Surrogate-model predictions

When Cl at the C position complexed with Sn at the Si position in 3C-carborundum in F4̄3m is calculated with surrogate HSE06, the binding energy (positive if they attract) (Cl_C(+1) + Sn_Si(0) → Cl_C–Sn_Si(+1)) is 0.3 eV.
When Y at the Hf position complexed with a Hf vacancy defect in o-hafnium(IV) oxide in Pca2₁ is calculated with ML-HSE06 (remark: shallow levels aren't counted), the transition level above valence band (0/-1) is 1.1 eV.
We ran ML-HSE06 on C at the N position complexed with a native N interstitial in gallium mononitride and found that its binding energy (positive if they attract) (C_N(-1) + N_i(0) → C_N–N_i(-1)) is 0.4 eV.